* As2IrY(101) surface (Immm, no. 71): ML-DFT-r2SCAN ΔE_ads(H2O) at the r²SCAN level -0.91 eV
* titanium dicarbide(20-21) surface (P6/mmm, no. 191): an ML model of the study of adsorption in HSE06+D4 (starting from r2SCAN's structures) ΔE_ads(CO) at the HSE06-D4 level -1.32 eV